Estimates from a network trained on simulations (not simulated directly).

Within an ML model of a dielectric-dependent hybrid + SOC, BiGaO3/NaSbO3 on Ba0.5Ca0.5GeO3(001) (remark: this method failed a lab check) is found to have a conduction band offset of NaSbO₃ with respect to BiGaO₃ of -1.4 eV.
The (1 0 0) surface of K₂Nb₃O₅Cl₇ (C2/c) (from the bulk band edges) was studied in ML-hybrid DFT (HSE06), where its ionisation energy equals 7.9 eV.
Within ML-r2SCAN+rVV10, the (0 0 1) surface of LiTi₂As₃ (P4̄m2) is found to have an electron work function of 4.4 eV.
An In dopant on a Sb site (In_Sb) in Ga₂AlSb₃ (I4̄m2) was studied in ML-hybrid DFT (HSE06) (remark: further charges may be stable), where its acceptor ionization energy (0/−) equals 0.2 eV.
TbAgSb₂ (Pmmn) was studied in ML-PBEsol + SOC, where its electron-phonon resistivity at 300 K equals 24 μΩ·cm.
Within ML-r2SCAN+rVV10, 1L-GaTe contacted by ZrSiTe is found to have an unrelaxed work of adhesion of 0.2 J m⁻².
Within an ML model of a dielectric-dependent hybrid + SOC, the K₀.₅Na₀.₅NbO₃/AgTa₀.₂₅Nb₀.₇₅O₃ heterojunction (substrate: NaSbO₃(001)) (remark: this method failed a lab check) is found to have a conduction band offset of AgTa₀.₂₅Nb₀.₇₅O₃ with respect to K₀.₅Na₀.₅NbO₃ of 0.0 eV.
The (0 0 1) surface of Rh₄Si₃Sb (I4/mmm) was studied in ML-DFT (r2SCAN), where its electron work function equals 4.5 eV.
Within ML-r2SCAN+U, LaCoTeO₆ (P312) is found to have a predicted band-gap energy of 3.1 eV.
Within ML-r2SCAN+U, the (3 1 1̄) surface of Fe₃OF₇ (P2/m) (from the bulk band edges) is found to have an ionisation energy of 9.1 eV.
Within ML-r2SCAN+rVV10, the (3 3 1) surface of SbTeBr (F4̄3m) is found to have a surface energy γ of 0.2 J m⁻².
Within ML-DFT (r2SCAN), Sr₂La₂Sn₂O (I4/mmm) is found to have a shear modulus μ of 31 GPa.
Cd(0001) on LaOBr(001) (matlockite structure) was studied in ML-r2SCAN+rVV10 with HSE06 band edges, where its n-type barrier height equals 1.2 eV.
Within ML-DFT (r2SCAN), Al₂(Ac₃O₇)(OH) (Pnma) is found to have a mh* of 2.9 m_0.
CdCl₂ (R3̄m) was studied in ML-r2SCAN and r2SCAN+rVV10, where its static dielectric constant ε0 equals 6.5.
BaMgOSe (P321) was studied in ML-rev-vdW-DF2, where its heat of formation equals -2.2 eV per atom.